Na₃Zr₃Cd₆Sb₂I₁₅ in P3̄1m, trigonal was studied in ML-DD-r2SCANH with spin-orbit coupling, where its DD-r²SCANH direct–fundamental gap difference Eg,dir − Eg equals 0.044 eV.